Estimated by a model fitted to DFT

## zirconium dioxide [P42/nmc], diffusion of interstitial molybdenum, tetragonal, q=+6
ML-r2SCAN results
migration barrier: 2.54 eV

## 3C-silicon carbide [F-43m], Ge_Si–S_C center
estimated HSE06 results
binding energy (positive if they attract) (Ge_Si(0) + S_C(+2) → Ge_Si–S_C(+2)): -0.09 eV

## zinc blende Si0.5Ge0.5 [F-43m], aluminum at the germanium position neighboring an interstitial vanadium atom, an ordered alloy
estimated HSE06 results
binding energy (positive if they attract) (Al_Ge(-1) + vanadium_i(+2) → Al_Ge–vanadium_i(+1)): 0.95 eV

## wurtzite ZnO [P63mc], S on O's site next to Sn on Zn's site
estimated HSE06 results
remark: shallow levels aren't counted
transition level above valence band (+1/0): 2.46 eV

## monoclinic hafnia, As_O–La_Hf center
ML-HSE06 results
binding energy (positive if they attract) (Fermi level at the host's own trapped hole's level): 0.87 eV

## yttrium trifluoride [Pnma], diffusion of interstitial chromium, orthorhombic, q=+3
surrogate r2SCAN results
migration barrier: 1.91 eV

## carbon [Fd-3m], diffusion of interstitial iron, diamond-cubic, q=0
surrogate r2SCAN results
migration barrier: 1.43 eV

## rhombohedral LAO [R-3c], C_Al–Ga_Al center
ML-estimated HSE06 results
binding energy (positive if they attract) (C_Al(+3) + Ga_Al(0) → C_Al–Ga_Al(+3)): 0.09 eV

## theta-aluminum oxide, Fe_Al–Re_Al center
estimated HSE06 results
binding energy (positive if they attract) (Fe_Al(-1) + Re_Al(+1) → Fe_Al–Re_Al(0)): 0.88 eV

## aluminum nitride, Mg_Al–Li_i center
ML-HSE06 results
remark: shallow levels aren't counted
transition level above valence band (+1/0): 0.17 eV

## germanium, F_Ge–Sb_Ge center
estimated HSE06 results
remark: shallow levels aren't counted
transition level above valence band (+1/0): 0.28 eV

## α-quartz silicon dioxide [P3221], Be_Si–S_O center
ML-predicted HSE06 results
binding energy (positive if they attract) (Be_Si(0) + S_O(+1) → Be_Si–S_O(+1)): 5.01 eV